# Values estimated by a neural network for materials that may not exist (not simulated directly)

| Formula | Space group | Functional | Cohesive energy [eV atom⁻¹] |
|---|---|---|---|
| RbBaNbSe4 | C2/c, monoclinic | ML-r2SCAN+rVV10 | 4.46 |